ML estimates for possibly hypothetical materials (not calculations).

[ML-r²SCAN+rVV10, from the Fermi surface] RbBaBiZnO6 (space group F-43m): mean plasma frequency = 2.3 eV
[ML-r2SCAN] SrPtSnNi2 (space group I4mm): plasma frequency = 3.7 eV
[ML-r2SCAN] Ag5SbSe6 (space group P21/m): plasma frequency = 2.7 eV
[ML-r2SCAN] La6Ga9Cu2Ni17Au2 (space group P4mm): plasma frequency = 3.3 eV